Output of a DFT surrogate for real and hypothetical materials (not calculations)

Crystal; Space group; Theory; Result
IrS2; P-1, No. 2; ML-r2SCAN+SOC; spin-splitting parameter α of the conduction band 0.0000 eV Å
K7Ca2Ge2BiF22; P-1; ML-DFT-r2SCAN; splitting of the top two valence bands 0.588 eV